formula & theory & electron barrier [eV] \\
\hline
Pd(111) on HfO2(111) (baddeleyite structure) & ML-r²SCAN+rVV10 with HSE06 band edges & 2.5 \\